Predictions of a model fitted to DFT for real and hypothetical materials (not first-principles results)

[ML-r2SCAN meta-GGA] MoSiO5 (P4/n, no. 85), at 300 K: frequency ω at which the normalized cumulative κL reaches 50% = 73.6 cm⁻¹
[ML-r2SCAN meta-GGA] Sc2BaSi3O10 (P21/m, no. 11), at 300 K: frequency ω at which the normalized cumulative κL reaches 50% = 60.0 cm⁻¹
[ML-r2SCAN+rVV10] Na2HgSiTe4 (I-42m), at 300 K: frequency ω at which the normalized cumulative κL reaches 50% = 28.4 cm⁻¹
[ML-r2SCAN+rVV10] Ga2CaS4 (P42/m, no. 84), at 300 K: frequency ω at which the normalized cumulative κL reaches 50% = 50.0 cm⁻¹
[ML-r2SCAN+rVV10] GdLiCs2I6 (Fm-3m, no. 225), at 300 K: frequency ω at which the normalized cumulative κL reaches 50% = 25.8 cm⁻¹
[ML-r2SCAN meta-GGA] PtSnLa3Sr2Ba12O18 (P4/nmm, no. 129), at 300 K: frequency ω at which the normalized cumulative κL reaches 50% = 44.4 cm⁻¹
[ML-r2SCAN+U] CuMnAsO6 (C2/c, no. 15), at 300 K: frequency ω at which the normalized cumulative κL reaches 50% = 88.9 cm⁻¹
[ML-r2SCAN meta-GGA] TaMgCsO4 (I-4, no. 82), at 300 K: frequency ω at which the normalized cumulative κL reaches 50% = 46.6 cm⁻¹